Estimated by a model fitted to DFT

crystal  theory  remark  result
P63/mmc Cd(0001) on Fm-3m ZrC(100)  ML-predicted r2SCAN+rVV10  -  work of separation per unit area 1.43 J m⁻²
Fd-3m Bi2Ru2O7 (111)/P6/mmm ThNi2 (10-10) stack  ML-predicted r2SCAN+rVV10  -  work of separation per unit area 4.27 J m⁻²
Ru (0001) deposited on Ti-ended Ti3AlC2 (0001)  ML-predicted r2SCAN+rVV10  this method has passed no lab check, and failed one on pairs that react  interface separation energy 5.51 J m⁻²
I4/m Hf5Te4 (110)/Fm-3m NdSe (100) stack  ML-predicted r2SCAN+rVV10  -  work of separation per unit area 0.9 J m⁻²
Fm-3m Ca(100) on I4/mmm VNi3(001)  ML-predicted r2SCAN+rVV10  -  work of separation per unit area 2.37 J m⁻²
C2/m BaBiO3 (10-1)/Pnma LaYO3 (100) stack  ML-predicted r2SCAN+rVV10  -  work of separation per unit area 1.69 J m⁻²
P63/mmc Tl (10-11)/P63mc GaN (10-10) stack  ML-predicted r2SCAN+rVV10  this method failed a lab check: work of separation  work of separation per unit area 0.99 J m⁻²
Pm-3n V3Ge(111) on P63/mcm Sc5Ge3(0001)  ML-predicted r2SCAN+rVV10  -  work of separation per unit area 2.94 J m⁻²
R-3 Pd20Te7(01-12) on Cmcm LaRh(001)  ML-predicted r2SCAN+rVV10  -  work of separation per unit area 2.72 J m⁻²
Cmcm ZrSi2 (010)/P21/m V2O5 (001) stack  ML-predicted r2SCAN+rVV10  this method failed a lab check: work of separation  work of separation per unit area 2.84 J m⁻²
Ca (111) deposited on N-ended Ta2N (−12−11)  ML-predicted r2SCAN+rVV10  this method has passed no lab check, and failed one on pairs that react  interface separation energy 1.99 J m⁻²
P6/mmm YCu5(0001) on F-43m CuI(100)  ML-predicted r2SCAN+rVV10  this method failed a lab check: work of separation  work of separation per unit area 1.08 J m⁻²
I4/mmm NbPd3 (112)/Fm-3m CdF2 (110) stack  ML-predicted r2SCAN+rVV10  this method failed a lab check: work of separation  work of separation per unit area 1.77 J m⁻²
Fm-3m Ir (110)/Pm-3m Sc3InN (110) stack  ML-predicted r2SCAN+rVV10  -  work of separation per unit area 4.61 J m⁻²
Fm-3m Co (110)/F-43m NiMnSb (100) stack  ML-predicted r2SCAN+rVV10  -  work of separation per unit area 3.89 J m⁻²
R-3m CuAlO2 (01-12)/Pm-3m CsPbCl3 (100) stack  ML-predicted r2SCAN+rVV10  -  work of separation per unit area 0.64 J m⁻²
P6/mmm LaGa2 (0001)/P2/c InTaO4 (110) stack  ML-predicted r2SCAN+rVV10  this method failed a lab check: work of separation  work of separation per unit area 3.2 J m⁻²
Cmcm HfGe2 (010)/Fm-3m NiO (100) stack  ML-predicted r2SCAN+rVV10  this method failed a lab check: work of separation  work of separation per unit area 1.32 J m⁻²
Im-3m W(111) on Fm-3m NdTe(100)  ML-predicted r2SCAN+rVV10  -  work of separation per unit area 2.2 J m⁻²
Fm-3m Na2O (111)/C2/m Lu2Si2O7 (010) stack  ML-predicted r2SCAN+rVV10  -  work of separation per unit area 1.49 J m⁻²
I4/mcm Co2B (211)/R-3m KLaO2 (10-14) stack  ML-predicted r2SCAN+rVV10  this method failed a lab check: work of separation  work of separation per unit area 1.02 J m⁻²
P21212 Pd7Se4 (110)/I4/mmm Sr2TiO4 (110) stack  ML-predicted r2SCAN+rVV10  this method failed a lab check: work of separation  work of separation per unit area 1.05 J m⁻²
Fm-3m TiN (100)/Fm-3m KBr (100) stack  ML-predicted r2SCAN+rVV10  this method failed a lab check: work of separation  work of separation per unit area 0.33 J m⁻²
C2/c LiTa3O8 (110)/R-3c GaF3 (10-14) stack  ML-predicted r2SCAN+rVV10  -  work of separation per unit area 1.03 J m⁻²